Surrogate-model predictions

- wurtzite GaN (space group P6_3mc), pair made of a substitutional La impurity at the Ga site and a substitutional Re impurity at the Ga site (La_Ga–Re_Ga): surrogate HSE06 pair binding energy (La_Ga^{×} + Re_Ga′ → (La_Ga–Re_Ga)′, positive means attraction) 0.29 eV
- hexagonal La2O3 (space group P-3m1), Si on La's site next to interstitial Cl: ML-HSE06 (remark: shallow levels aren't counted) charge-state transition level (+4/+2) referenced to the VBM 0.38 eV
- 4H-SiC, pair made of a substitutional Pt impurity at the Si site and antisite Si on the C sublattice (Pt_Si–Si_C): ML-estimated HSE06 (remark: shallow levels aren't counted) charge-state transition level (+2/+1) under the CBM 2.47 eV
- alpha-quartz SiO2, pair made of a substitutional Cu impurity at the Si site and a substitutional Ge impurity at the Si site (Cu_Si–Ge_Si): ML-HSE06 (remark: shallow levels aren't counted) charge-state transition level (−2/−3) referenced to the VBM 4.96 eV